ML-r²SCAN predicts that Hf0.85Al0.15O0.492N0.955 glass (remark: a learned potential made the glass) has an εs of 23.9.
ML-r²SCAN gives tetragonal AlGa3Fe4Ge4S16 in No. 123 an estimated band-gap energy of 0.37 eV.
ML-r²SCAN gives tetragonal Cu6In in No. 123 (remark: without LO-TO splitting) a highest Γ-point phonon frequency of 237 cm⁻¹.
an ML model of the study of adsorption in HSE06+D4 (starting from r2SCAN's structures) predicts that the (30-32) surface of Zr3Zn4Si2 in P-62m has an E_ads(S) from HSE06+D4 of -3.09 eV.